Learned estimates of DFT results.

| Formula | Symmetry | System | Method | Remark | Result |
|---|---|---|---|---|---|
| ZnPd$_{2}$Mg$_{4}$ | P4/mmm | - | ML-r2SCAN, from the Fermi surface | - | average Drude plasma frequency 6.79 eV |
| Rb3Sr3Li4O4 | P-3m1 | (0001) surface | ML-r²SCAN | - | vacuum work function 2.74 eV |
| ZnSe$_{0.1875}$Te$_{0.8125}$/In$_{0.75}$Ga$_{0.25}$As heterojunction, pseudomorphic on In$_{0.375}$Ga$_{0.625}$Sb(001) | - | - | ML-HSE06+SOC | this method failed a lab check | conduction band offset of the second layer with respect to the first layer -1.28 eV |
| Mg3BaIr2 | Fd-3m | - | ML-r²SCAN | - | formation energy -0.26 eV per atom |
| tetragonal CdSnP$_{2}$ (110) on a cubic BaZrO$_{3}$ (110) substrate, fit 2 | - | - | ML-r2SCAN+rVV10 with HSE06 band edges | - | valence band offset of the film with respect to the substrate 2.83 eV |
| gadolinium oxyorthosilicate (Gd$_{2}$SiO$_{5}$) | Cmcm | - | ML-r²SCAN | - | estimated E$_{g}$ 4.42 eV |
| Fr2TcCl6 | Fm-3m | - | ML-HSE06 | - | estimated E$_{g}$ 3.25 eV |
| Mo$_{2}$Ta$_{2}$N$_{3}$ | C2/m | neutral missing Ta atom, under tantalum-rich conditions | ML-r²SCAN | - | defect formation enthalpy ΔH$_{f}$ 1.77 eV |
| V$_{2}$CaB$_{2}$C(101) slab | I4/mmm | - | ML-r²SCAN | - | E$_{surf}$ 2.04 J/m2 |
| Au$_{8}$Cu$_{2}$Hf | C2/m | - | ML-r²SCAN | - | Drude plasma frequency 4.32 eV |
| amorphous Hf$_{0.59}$Al$_{0.41}$O$_{0.521}$N$_{0.85}$ | - | - | ML-r2SCAN with HSE06's shift | a learned potential made the glass; this method failed a lab check | estimated Tauc optical gap 3.37 eV |
| Hf2Al3Ge2 | C2/m | - | ML-r²SCAN | - | estimated E$_{g}$ 0.00 eV |